Estimated by a model fitted to DFT

Crystal, Functional, Remark, Interfacial work of separation [J/m²]
cubic ZrW₂(111) covered by hexagonal NbSe₂(0001), surrogate r2SCAN+rVV10, -, 2.74
I41/amd TaBO4(110) on Pnma GeSe(100), surrogate r2SCAN+rVV10, -, 0.2
cubic RbF(100) covered by cubic YPt₃(110), surrogate r2SCAN+rVV10, this method failed a lab check: work of separation, 0.94
monoclinic BaBiO₃(10-1) covered by monoclinic CuAl(11-2), surrogate r2SCAN+rVV10, this method failed a lab check: work of separation, 2.85
trigonal Sc₂C(0001) covered by cubic MgAu(111), surrogate r2SCAN+rVV10, -, 2.7
Fd-3m LiZn(100) on Imma BaAg2(121), surrogate r2SCAN+rVV10, -, 1.31
hexagonal SrIn₂P₂(0001) covered by cubic Mg₂Si(111), surrogate r2SCAN+rVV10, -, 1.08
TaN(110) (rock salt type)–Sr(111) interface, surrogate r2SCAN+rVV10, "this method has passed no lab check, and failed one on pairs that react", 2.54
tetragonal LaOCl(001) covered by cubic ZrIr₃(111), surrogate r2SCAN+rVV10, this method failed a lab check: work of separation, 0.76
SrO-terminated cubic perovskite-structured SrTiO₃(001)–AgMg(110) interface, surrogate r2SCAN+rVV10, this method failed a lab check: a work of adhesion's change between two substrates, 0.79
rhombohedral CuRhO₂(10-14) covered by monoclinic HfSe₃(001), surrogate r2SCAN+rVV10, -, 0.26
tetragonal Nb₅Te₄(110) covered by hexagonal Be(0001), surrogate r2SCAN+rVV10, -, 1.05
tetragonal LaOF(100) covered by cubic YbPd(111), surrogate r2SCAN+rVV10, this method failed a lab check: work of separation, 1.56
cubic Cs₂ZrCl₆(111) covered by hexagonal Ru(0001), surrogate r2SCAN+rVV10, this method failed a lab check: work of separation, 0.46
Ni(111) on HfGeO4(112) (scheelite structure), surrogate r2SCAN+rVV10, this method failed a lab check: a work of adhesion's change between two substrates, 2.01
cubic Ir(100) covered by hexagonal AlB₂(10-11), surrogate r2SCAN+rVV10, -, 5.06
rhombohedral Bi₂GeTe₄(0001) covered by monoclinic NbTe₂(20-1), surrogate r2SCAN+rVV10, this method failed a lab check: work of separation, 0.27
rhombohedral ZnTiO₃(10-14) covered by cubic RuAl(110), surrogate r2SCAN+rVV10, this method failed a lab check: work of separation, 1.75
cubic SrSe(100) covered by cubic LiTl(110), surrogate r2SCAN+rVV10, this method failed a lab check: work of separation, 0.51
R-3c Ni3C(10-14) on Im-3m Ta(100), surrogate r2SCAN+rVV10, -, 5.45
Cd(0001) on Hf-ended HfB2(0001) (aluminium diboride structure), surrogate r2SCAN+rVV10, "this method has passed no lab check, and failed one on pairs that react", 3.1
cubic Rh(100) covered by hexagonal ThNi₂(0001), surrogate r2SCAN+rVV10, -, 4.43
orthorhombic BaPd(010) covered by cubic Pd₁₃Te₃(100), surrogate r2SCAN+rVV10, -, 2.09
I4/mmm Y2BiO2(001) on Fm-3m CaTe(100), surrogate r2SCAN+rVV10, this method failed a lab check: work of separation, 0.82